Estimates from a network trained on simulations for known or invented materials (not first-principles results)

[ML-r2SCAN+rVV10] FeCl2 in bilayer form (remark: this method failed a lab check): interlayer separation energy = 0.21 J/m2